NbRh3 on AlGaSb2(110) / ML-r²SCAN with HSE06 band edges (remark: this method failed a lab check) / electron barrier 0.5 eV
RuO2 on GaN(0001) / ML-r²SCAN with HSE06 band edges (remark: this method failed a lab check) / electron barrier 1.1 eV
MoNi4/H-terminated diamond(110) / ML-r²SCAN with HSE06 band edges (remark: this method failed a lab check) / electron barrier 4.9 eV
YCu2/AlP(001) / ML-r²SCAN with HSE06 band edges (remark: this method failed a lab check) / electron barrier 0.3 eV